A fitted model's guesses for known or invented materials.

Crystal & Space group & Method & Bulk modulus [GPa] \\
\hline
BaPd9Ge2 & Imma & ML-r²SCAN & 127 \\